ML estimates for real and hypothetical materials

When BiIn3Rh4 (Im-3m, No. 229) is calculated with ML-PBEsol with spin–orbit coupling, the phonon-limited resistivity at 300 K is 21.9 μΩ cm.

When CaYHfInPt4 (P-62m) is calculated with ML-r2SCAN, the phonon-limited resistivity at 300 K is 28.3 μΩ cm.